This document contains no calculations or measurements, only machine-learned estimates of what each named method would give. Some random noise has been added.

Surrogate r2SCAN relaxed interfacial work of separation for the W(110)/rock salt-structured HfC(001) interface with fluorine at a coverage of 0.92 ML (remark: not checked against measurements): 0.6 J m-2.
Using surrogate r2SCAN, we find that the interface segregation energy for interstitial nitrogen placed at the ZrGe-on-Si(111) interface (remark: an idealized interface) is -1.51 eV.
Surrogate r2SCAN predicts the segregation energy (energy change on moving the dopant from inside the semiconductor to its most stable interface site) for a single beryllium atom replacing Si at the interface between Pt and Si(001) (remark: an idealized interface) to be -1.99 eV.
Checked the surrogate HSE06 Eb (neutral defects, > 0 is attractive) for a defect pair of the W interstitial and the Cr interstitial in cubic In2O3 and got 1.95 eV.
The binding energy (positive if they attract) (between neutral defects) obtained with surrogate HSE06 for the Ni_{i}–N_{O} complex in rock salt MgO is about 4.1 eV.
With surrogate r2SCAN+rVV10, the relaxed adhesion energy (work per area to split the interface, minimized over which surface keeps the impurity) for a layer of Os(0001) on a substrate of C-terminated tungsten carbide-structured WC(0001) with oxygen at an areal density of 6.8 nm^-2 sandwiched between them (remark: this method has passed no lab check, and failed one on pairs that react) is about 1.3 J m-2.
For bismuth at a site normally held by Ge at the junction of GdSi (FeB type) and Ge(110) (remark: an idealized interface), the surrogate r2SCAN segregation energy (minimum dopant energy over interface sites minus its energy within the semiconductor) is about -2.3 eV.
For one scandium atom in an interstitial position at the interface of Na (bcc) on Si(001) (remark: an idealized interface), surrogate r2SCAN gives the energy of segregation (dopant at the optimal interface site minus dopant in the semiconductor) as -1.4 eV.
Checked the surrogate r2SCAN relaxed adhesion energy (work per area to split the interface, minimized over which surface keeps the impurity) for the Au(001)/B-terminated aluminium diboride-structured NbB2(0001) interface with 14.0 atoms of oxygen per square nanometre (remark: not checked against measurements) and got 0.2 J m-2.
The short answer is that the surrogate HSE06 E$_{bind}$ (neutral defects, positive means attraction) for a complex of a nitrogen substitutional on germanium and a nitrogen substitutional on germanium in zinc-blende Si$_{0.5}$Ge$_{0.5}$ (alloy with ordered site occupancy) is 1.1 eV.
The surrogate HSE06 number for the interstitial trapping energy of Ge containing an extra nitrogen atom between lattice sites attached to a vacancy decorated with three Sn on adjacent substitutional sites (remark: all defects neutral) is about 3.0 eV.
For the Te_Si substitutional defect where Lu meets Si(110) (remark: an idealized interface), we find the surrogate r2SCAN segregation energy (final minus initial energy as the dopant leaves the semiconductor interior for the best interface site) to be about -2.1 eV.
The surrogate HSE06 result for the pair binding energy (neutral defects, positive if bound) of the complex formed by Ta at an interstitial site and Hf at an interstitial site in diamond-cubic Ge (Fd-3m) is about 1.52 eV.
The surrogate r2SCAN prediction for the segregation energy per dopant atom of an interface between Sr5Ge3 (relaxed from COD 8101451) and Si(110) containing a single boron interstitial (remark: an idealized interface) is -2.8 eV.
Within the surrogate HSE06 approximation, the pair binding energy for neutral defects (positive if bound) for the manganese-niobium pair (Mn_W–Nb_i) in 2H-tungsten disulfide takes the value about 1.9 eV.
The surrogate HSE06 binding energy (positive if they attract) (between neutral defects) for a F–Ru defect pair (F$_{\mathrm{O}}$–Ru$_{\mathrm{i}}$) in hexagonal lanthanum oxide is 0.4 eV.
Surrogate r2SCAN | substitutional silicon on the Ge site at the plane of contact between Zr3Si2 and Ge(111) (remark: an idealized interface) | segregation energy (dopant energy at the best interface site minus that inside the semiconductor) | -0.4 eV
Surrogate HSE06 Eb (neutral defects, isolated defects minus complex) for the Ti_Ge-Ca_Ge complex in α-quartz GeO2 (P3_121, #152): 0.68 eV.
